Approximate values: calculated results with some random noise added.

Turning to Sc$_{0.9}$Y$_{0.1}$O$_{1.5}$ on top of 4H-SiC (remark: a learned potential made the glass), the approximate r²SCAN with hybrid band edges hole injection barrier amounts to 2.1 eV.
Using approximate dielectric-dependent hybrid+SOC, we find that the conduction band offset ΔE$_c$ (positive if lower in β-In$_{0.25}$Ga$_{1.75}$O$_3$) for the β-(In$_{0.125}$Ga$_{0.875}$)$_2$O$_3$–β-(Al$_{0.125}$Ga$_{0.875}$)$_2$O$_3$ heterointerface, pseudomorphic on β-Ga$_2$O$_3$(−201) is about 0.1 eV.
The approximate r²SCAN value of the average segregation energy per defect for the Si-doped Cu Σ5(310) GB (tight-site substitution) is -0.4 eV.
As for a Σ3 (110) twist boundary in copper with the host atom at the open site removed, the average segregation energy per defect with approximate r²SCAN (VASP, on a learned potential's structure, grain ang: 13.5, mesh ang: 32, relaxed ang: 10) comes out at -0.29 eV.
The approximate HSE result for the migration energy (E$_m$) for three-dimensional transport of migration of the N$_{\mathrm{O}}$–Vac$_{\mathrm{O}}$ pair in scandia (Ia-3, bixbyite, q=-1) is 2.79 eV.
Density functional theory with approximate r²SCAN+rVV10 puts the ideal work of separation for TmTl(111) on Ca$_2$Sn(100) (remark: this method failed a lab check: work of separation) at about 1.71 J/m².
The short answer is that the approximate r²SCAN+rVV10 with HSE06 band edges valence band offset ΔE$_v$ (positive if lower in BaTiO$_3$) for orthorhombic BaTiO$_3$(100) with a Ca$_2$ZnN$_2$(001) overlayer is 1.6 eV.
This section concerns Zn in the Au matrix (T = 450 K), whose segregation energy at the most favourable site in approximate r²SCAN is about -0.15 eV.
The association energy (N$_{\mathrm{O}}$ (q = +4) + Si$_{\mathrm{Ge}}$ (q = 0) ⇌ (N$_{\mathrm{O}}$-Si$_{\mathrm{Ge}}$) (q = +4), positive means attraction) that approximate PBE0 assigns to the N-Si pair (N$_{\mathrm{O}}$–Si$_{\mathrm{Ge}}$) in tetragonal germania (remark: N_O–Si_Ge(+4) has rearranged away from the named sites; the host may rearrange around N_O(+4)) is about 1.77 eV.
